Estimates for ideal, clean interfaces

At the ML-r2SCAN+rVV10 level, P4/mmm NbRu(101) on C2/m TiO(001) shows a W_sep of 3.16 J/m^2.

At the ML-r2SCAN+rVV10 level, a film of MnIr(110) on BeO(101̄0) (remark: this method failed a lab check: work of separation) shows a W_sep of 1.42 J/m^2.

According to ML-r2SCAN+rVV10, Pnma GdGaO3(100) on F-43m CuI(110) has a W_sep of 0.3 J/m^2.

At the ML-r2SCAN+rVV10 level, a film of ZrNi₃(0001) on CoGa₃(111) shows a W_sep of 3.2 J/m^2.

According to ML-r2SCAN+rVV10, a film of KLaS₂(101̄4) on BaAgP(101̄0) has a W_sep of 0.82 J/m^2.

At the ML-r2SCAN+rVV10 level, a film of ZrSi(010) on ZrNi₃(101̄1) shows a W_sep of 4.66 J/m^2.

According to ML-r2SCAN+rVV10, a film of Zr(0001) on HfSe₂(0001) (remark: this method failed a lab check: work of separation) has a W_sep of 1.75 J/m^2.

According to ML-r2SCAN+rVV10, a film of Rb₂S(110) on rhombohedral LaAlO₃(011̄2) has a W_sep of 1.03 J/m^2.

According to ML-r2SCAN+rVV10, a film of InSb(110) on ZrSe₂(0001) has a W_sep of 0.23 J/m^2.

At the ML-r2SCAN+rVV10 level, a film of SrGa₄(112) on InGaSb₂(100) [zincblende (110)] (remark: this method failed a lab check: work of separation) shows a W_sep of 0.87 J/m^2.

At the ML-r2SCAN+rVV10 level, a film of LiO(101̄2) on GaSe(0001) [P6₃/mmc] shows a W_sep of 0.29 J/m^2.

At the ML-r2SCAN+rVV10 level, Fd-3m HfW2(110) on Cc Cu2GeS3(010) (remark: this method failed a lab check: work of separation) shows a W_sep of 3.75 J/m^2.

According to ML-r2SCAN+rVV10, Ga(010) on a WO₃(1̄01) substrate (remark: this method failed a lab check: a work of adhesion's change between two substrates) has a W_sep of 0.89 J/m^2.

According to ML-r2SCAN+rVV10, a film of Ni₅Ge₃(110) on TaTe₂(201̄) has a W_sep of 1.21 J/m^2.

At the ML-r2SCAN+rVV10 level, a film of Ti₃O(0001) on NdMg₂(111) shows a W_sep of 2.78 J/m^2.

At the ML-r2SCAN+rVV10 level, a film of Re(0001) on Sc₂Te₃(001) (remark: this method failed a lab check: work of separation) shows a W_sep of 1.54 J/m^2.

At the ML-r2SCAN+rVV10 level, Pt(001) on YB2(10−11) (aluminium diboride structure) (remark: this method has passed no lab check, and failed one on pairs that react) shows a W_sep of 4.41 J/m^2.

At the ML-r2SCAN+rVV10 level, Cmcm InBr(010) on Fm-3m ZrO2(111) shows a W_sep of 0.38 J/m^2.

According to ML-r2SCAN+rVV10, Al(111) on ZrO2(101) (tetragonal zirconia structure) (remark: this method failed a lab check: a work of adhesion's change between two substrates) has a W_sep of 1.02 J/m^2.

At the ML-r2SCAN+rVV10 level, Co(0001) on a S-terminated Ti₂SC(0001) substrate (remark: this method has passed no lab check, and failed one on pairs that react) shows a W_sep of 2.09 J/m^2.

According to ML-r2SCAN+rVV10, a film of BeO(101̄0) on SrWO₄(101) has a W_sep of 0.64 J/m^2.

According to ML-r2SCAN+rVV10, a film of YAg(110) on LiZn(110) has a W_sep of 1.9 J/m^2.

At the ML-r2SCAN+rVV10 level, a film of PtGe₂(110) on Li₂CeP₂(101̄1) (remark: this method failed a lab check: work of separation) shows a W_sep of 1.01 J/m^2.

According to ML-r2SCAN+rVV10, P42/mnm SnO2(101) on Pnnm FeP2(010) has a W_sep of 2.42 J/m^2.

According to ML-r2SCAN+rVV10, Fd-3m NdPt2(110) on I4/m Hf5Te4(110) has a W_sep of 2 J/m^2.

At the ML-r2SCAN+rVV10 level, a film of AgSbF₆(110) on trigonal SiO₂(101̄1) shows a W_sep of 1.96 J/m^2.

At the ML-r2SCAN+rVV10 level, a film of TbAs(100) on SrHfO₃(101) (remark: this method failed a lab check: work of separation) shows a W_sep of 1.66 J/m^2.

According to ML-r2SCAN+rVV10, R-3m AgInO2(01-12) on F-43m YPtSb(100) has a W_sep of 1.62 J/m^2.

According to ML-r2SCAN+rVV10, a film of LaPb₃(110) on ZrGe(001) has a W_sep of 1.57 J/m^2.

At the ML-r2SCAN+rVV10 level, V(110) on a MoB(112) substrate (remark: this method has passed no lab check, and failed one on pairs that react) shows a W_sep of 5.38 J/m^2.

At the ML-r2SCAN+rVV10 level, a film of CaSO₄(010) on Cs₂P₃(001) shows a W_sep of 0.31 J/m^2.

According to ML-r2SCAN+rVV10, a film of IrGe(001) on AgInSe₂(101) (remark: this method failed a lab check: work of separation) has a W_sep of 1.27 J/m^2.